Machine-learning estimates, not calculations

monoclinic HfO2, C on the Hf site paired with an In atom occupying a Hf site by ML-HSE06 => binding energy for all-neutral constituents 0.97 eV